| Formula | Space group | Functional | Estimated energy band gap [eV] |
|---|---|---|---|
| K<sub>2</sub>F<sub>2</sub>P<sub>2</sub>O<sub>6</sub>·F<sub>2</sub>O | P2<sub>1</sub>/c | ML-HSE06 | 6.79 |